# Neural-network predictions for known or invented materials

ML-r²SCAN run on CaY₂NiAg₂Se₆ (P3m1, No. 156), (11-20) facet finished: ionization energy = 5.1 eV
ML-r²SCAN run on Cu₂Mn₂O₇ (Fdd2, No. 43), (110) facet finished: ionization energy = 6.9 eV